Neural-network predictions

1. Cs2KSrC3O7 (Pnnm), at 300 K: ML-r2SCAN isotopically pure lattice thermal conductivity 0.80 W/(m K)
2. amorphous Al<sub>2</sub>O<sub>3</sub> with a largely disordered Zr<sub>3</sub>Sr overlayer, with 7 interfacial O atoms per nm²: ML-r2SCAN (remark: a learned potential made the glass; this method failed a lab check) effective work function 3.08 eV
3. Y<sub>5</sub>La<sub>3</sub>O<sub>12</sub> (I4<sub>1</sub>/a): ML-HSE06 predicted band gap 5.44 eV
4. amorphous Al45Hf30La25 oxide: ML-r2SCAN (remark: a learned potential made the glass) static dielectric constant 16.0
5. magnesium cyanamide (Cmc2<sub>1</sub>), H<sub>i</sub> center: an ML model of the study of a defect (r2SCAN+rVV10, against HSE06's band edges) (remark: further charges may be stable) defect's formation energy in mid-gap, under the growth that favours it 2.01 eV
6. tellurium dioxide (010) (Pmc2<sub>1</sub>), from the bulk band edges: ML-r2SCAN+rVV10 ionization potential 7.40 eV
7. amorphous Te64Sr36 oxynitride with 50% N: ML-r2SCAN+rVV10 (remark: a learned potential made the glass) Young's modulus 34.5 GPa
8. Sn2Au2C (P-3m1): ML-r2SCAN bulk modulus 91 GPa
9. Bi<sub>4</sub>Au<sub>3</sub>Ho<sub>3</sub> (I-43d): ML-r2SCAN, quasi-harmonic to first order mean linear thermal expansion at 300 K by r2SCAN 15.0 10⁻⁶/K
10. RhMgSr (001) (Pnma): ML-r2SCAN surface energy 0.77 J/m²
11. HfAsSe (Immm), V<sub>Se</sub> (q = 0) center, selenium-rich environment: ML-r2SCAN defect formation energy 3.19 eV
12. TiCuO<sub>2</sub> (P-1), V<sub>Ti</sub> (q = 0) center, titanium-rich environment: ML-r2SCAN+U defect formation energy 4.50 eV